Estimates, from a fitted model

# ML-estimated phononic thermal conductivity [W m⁻¹ K⁻¹]
Ce0.91Fe4Sb11.1321Ge0.8379: 1.46
RuGe0.04Sb2Te0.96: 1.61
Cu0.01Ga0.02Bi1.98S3: 0.86
KScGeS4: 1.67
Lu1.96Sc0.04CdSe4: 2.84
CdS0.98O0.02: 9.1
Co0.83Ni0.17Sb3: 4.85
TbLu6Sn6: 2.61
BaLiPSe3: 0.83
hexagonal KEuP (P63/mmc): 1.43
SbSiS3: 2.00
LuNi0.58Co0.42As: 3.93
Hf0.19Ti0.81Se2: 1.60
Pr0.9Fe3.2Sb12Os0.8: 1.25
ZrPdBi: 2.42
AsRhTe: 12.5